Estimated by a model fitted to DFT

monoclinic HfO2 in P2_1/c, No. 14, sulfur substitutional on oxygen adjacent to a boron substitutional on hafnium; estimated DFT-HSE06 (remark: shallow levels aren't counted); (2−/3−) charge transition level above the VBM: 5.53 eV